Machine-learning estimates, not calculations

α-Al2O3, Fe-on-Al substitution and one Mo atom in place of a host Al atom on neighbouring sites by surrogate HSE06 → binding energy for Fe_Al(0) + Mo_Al(+2) → Fe_Al–Mo_Al(+2) 0.21 eV